Estimated by a model fitted to DFT

At the ML-predicted r2SCAN+rVV10 level, hexagonal Ti2AlC(0001) covered by hexagonal LaGa2(10-11) shows a work of separation of 2.96 J/m². At the ML-predicted r2SCAN+rVV10 level, hexagonal WB2(10-12) covered by cubic TiN(100) shows a work of separation of 2.61 J/m². According to ML-predicted r2SCAN+rVV10, fcc Pt(110) covered by cubic LaTe(100) has a work of separation of 3.13 J/m². According to ML-predicted r2SCAN+rVV10, I4/mcm Hf2Ge(211) on P63/mmc Ti2GaN(0001) has a work of separation of 4.12 J/m². At the ML-predicted r2SCAN+rVV10 level, hexagonal Dy(0001) covered by hexagonal MgB2(10-11) shows a work of separation of 2.82 J/m². According to ML-predicted r2SCAN+rVV10, fcc Pd(100) covered by anti-ThCr2Si2-type La2BiO2(101) has a work of separation of 2.32 J/m². At the ML-predicted r2SCAN+rVV10 level, orthorhombic Sr2Ge(100) covered by tetragonal FePt(101) (remark: this method failed a lab check: work of separation) shows a work of separation of 1.31 J/m². According to ML-predicted r2SCAN+rVV10, Mg(0001) on CaCO3(10−14) (calcite structure) (remark: this method failed a lab check: a work of adhesion's change between two substrates) has a work of separation of 0.46 J/m².